These calculated values have been blurred a little, so none is exact

alpha-quartz silica, complex of a substitutional Ge impurity at the Si site and an O self-interstitial | approximate HSE06 hybrid DFT | Eb for (Ge_Si–Oᵢ)[2−] from Ge_Si[0] + Oᵢ[2−] (positive = bound): 1 eV
monoclinic HfO2 (P21/c), C on O's site next to Ca on Hf's site | approximate HSE06 hybrid DFT (remark: the host may rearrange around Ca_Hf(0)) | Eb for neutral defects (positive = bound): 5.64 eV